Task: estimate the ML-r2SCAN meta-GGA result for AlZr3F15 (R-3c).
Answer: static relative permittivity 9

Task: estimate the ML-r2SCAN meta-GGA result for In₂SrRa₂O₆ (I4/mmm).
Answer: static relative permittivity 20

Q: What does ML-r2SCAN meta-GGA give for Zn4MnOS4 (Cm)?
A: The static relative permittivity is 9.

Task: estimate the ML-r2SCANh result for BeTiMoO6 (Pbcn).
Answer: static relative permittivity 43

Q: What does ML-r2SCAN+U, with HSE06's ε∞ give for Cu₉Y₂Nd₄O₁₈ (C2/c)?
A: The static relative permittivity is 16.

Task: estimate the ML-r2SCAN and r2SCAN+rVV10 result for SnBeSb₂ (I4̄2d).
Answer: static relative permittivity 15

Task: estimate the ML-r2SCAN meta-GGA result for CaSiN₂ (P4₁2₁2).
Answer: static relative permittivity 14

Task: estimate the ML-r2SCAN+U, with HSE06's ε∞ result for In₂TiO₆ (Amm2).
Answer: static relative permittivity 22

Q: What does ML-r2SCAN meta-GGA give for SrBeTe4W4O18 (C2/c)?
A: The static relative permittivity is 16.

Task: estimate the ML-r2SCAN meta-GGA result for pabstite (SnBaSi₃O₉).
Answer: static relative permittivity 8

Task: estimate the ML-r2SCAN and r2SCAN+rVV10 result for Be₂HgSe₃ (Fdd2).
Answer: static relative permittivity 11

Q: What does ML-r2SCAN+U and HSE06 give for MoFeLaMgO₆ (Pc)?
A: The static relative permittivity is 28.